Rough figures, taken from calculations and perturbed at random

{"compound": "4H-SiC", "space_group": "P63mc", "system": "B on C's site next to interstitial H", "method": "approximate hybrid DFT (HSE06)", "transition level above valence band (0/-2) [eV]": 2.75}
{"compound": "ZrHfO4", "space_group": "Pc", "system": "aluminum at the hafnium position (Al_Hf), an ordered alloy", "method": "approximate hybrid DFT (HSE06)", "remark": "the host may rearrange around Al_Hf(+1)", "transition level above valence band (+1/0) [eV]": 1.09}
{"compound": "monoclinic HfO2", "space_group": "P21/c", "system": "titanium–nitrogen complex (Ti_Hf–N_i)", "method": "approximate hybrid DFT (HSE06)", "remark": "Ti_Hf–N_i(-3) can rearrange into a lower defect; a lower state of Ti_Hf–N_i(-4) may be missing; Ti_Hf–N_i can rearrange into a lower defect", "transition level above valence band (-3/-4) [eV]": 4.62}
{"compound": "cubic Y2O3", "system": "calcium–germanium complex (Ca_Y–Ge_Y)", "method": "approximate hybrid DFT (HSE06)", "remark": "some electrons of Ca_Y–Ge_Y(-3) may be the host's own; some electrons of Ca_Y–Ge_Y(-4) may be the host's own", "transition level above valence band (-3/-4) [eV]": 5.45}
{"compound": "zinc-blende InP", "space_group": "F-43m", "system": "O on P's site", "method": "approximate hybrid DFT (HSE06)", "transition level above valence band (+1/0) [eV]": 1.13}
{"compound": "zircon (ZrSiO4)", "system": "aluminum–yttrium complex (Al_Si–Y_Zr)", "method": "approximate hybrid DFT (HSE06)", "transition level above valence band (-1/-2) [eV]": 1.05}
{"compound": "bixbyite In2O3", "space_group": "Ia-3", "system": "Si on In's site next to Si on In's site", "method": "approximate hybrid DFT (HSE06)", "transition level above valence band (+3/+2) [eV]": 0.85}